Estimates for ideal, clean interfaces

Li2Se(111)/rhombohedral InSe(0001) by estimated r²SCAN+rVV10 → work of separation per unit area 0.34 J m-2
LaBi(100)/Mo5Si3(100) by estimated r²SCAN+rVV10 → work of separation per unit area 2.19 J m-2
ZrSi2(010)/ScB12(100) by estimated r²SCAN+rVV10 → work of separation per unit area 4.11 J m-2
MgAu(111)/Mg4Nb2O9(0001) by estimated r²SCAN+rVV10 (remark: this method failed a lab check: work of separation) → work of separation per unit area 1.19 J m-2
P6/mmm MgB2(10-10) on Pm-3m FeCo(110) by estimated r²SCAN+rVV10 → work of separation per unit area 4.61 J m-2
BaMoO3(111)/LiI(100) by estimated r²SCAN+rVV10 (remark: this method failed a lab check: work of separation) → work of separation per unit area 0.54 J m-2
P-6m2 MoC(10-10) on P213 PdGa(110) by estimated r²SCAN+rVV10 → work of separation per unit area 2.92 J m-2
SrNiF6(10-10)/Au2O3(100) by estimated r²SCAN+rVV10 → work of separation per unit area 0.39 J m-2
Al(110)/YB2(11-20) by estimated r²SCAN+rVV10 → work of separation per unit area 2.97 J m-2
Sr2NI(11-20)/Bi2Te3(0001) by estimated r²SCAN+rVV10 → work of separation per unit area 0.37 J m-2
Sr2Sn(100)/ZnO(11-20) by estimated r²SCAN+rVV10 → work of separation per unit area 1.51 J m-2
Mo3B2(100)/InP(110) by estimated r²SCAN+rVV10 (remark: this method failed a lab check: work of separation) → work of separation per unit area 2.66 J m-2
fcc Co(100)/MgWO4(110) by estimated r²SCAN+rVV10 (remark: this method failed a lab check: work of separation) → work of separation per unit area 1.01 J m-2
SnS(100)/BaF2(111) by estimated r²SCAN+rVV10 → work of separation per unit area 0.31 J m-2
AuZn(110)/Bi2O2Se(101) by estimated r²SCAN+rVV10 (remark: this method failed a lab check: work of separation) → work of separation per unit area 0.82 J m-2
Fd-3m LiGa(110) on Pnma Ir2Si(010) by estimated r²SCAN+rVV10 → work of separation per unit area 3.15 J m-2
Gd2BiO2(103)/PdCu3(110) by estimated r²SCAN+rVV10 → work of separation per unit area 1.74 J m-2
PdCoO2(01-15)/Cu6Sn5(100) by estimated r²SCAN+rVV10 → work of separation per unit area 2.64 J m-2
PtCoO2(01-12)/Cu(100) by estimated r²SCAN+rVV10 → work of separation per unit area 2.45 J m-2
I4/mmm In(110) on P63/mmc Tm(0001) by estimated r²SCAN+rVV10 → work of separation per unit area 2.42 J m-2
Mg(0001) deposited on Sc-terminated ScB2(11−21) (aluminium diboride structure) by estimated r²SCAN+rVV10 (remark: this method has passed no lab check, and failed one on pairs that react) → interface separation energy 1.42 J m-2
WSi2(101)/TaN(10-10) [P-6m2] by estimated r²SCAN+rVV10 → work of separation per unit area 2.14 J m-2
Sc(0001) on WB(110) (α-MoB structure) by estimated r²SCAN+rVV10 (remark: this method has passed no lab check, and failed one on pairs that react) → interface separation energy 4.16 J m-2
ZrSiSe(001)/ScPt(110) by estimated r²SCAN+rVV10 → work of separation per unit area 1.13 J m-2
CoGa3(111)/SnSb2Te4(0001) by estimated r²SCAN+rVV10 (remark: this method failed a lab check: work of separation) → work of separation per unit area 0.75 J m-2
InBi(001)/HgPo(100) by estimated r²SCAN+rVV10 → work of separation per unit area 0.56 J m-2
Sb2Te3(0001)/SnS2(0001) by estimated r²SCAN+rVV10 → work of separation per unit area 0.24 J m-2
V8N(110)/NbSe2(0001) by estimated r²SCAN+rVV10 → work of separation per unit area 2.73 J m-2
Mo(110)/Ti3Ge(110) by estimated r²SCAN+rVV10 → work of separation per unit area 4.18 J m-2
BaSe3(101)/Bi2O3(10-1) by estimated r²SCAN+rVV10 → work of separation per unit area 0.49 J m-2
NdGa2(0001)/VIr3(100) by estimated r²SCAN+rVV10 → work of separation per unit area 4.21 J m-2
Ta2Ni(110)/Ni2Si(100) by estimated r²SCAN+rVV10 → work of separation per unit area 5.07 J m-2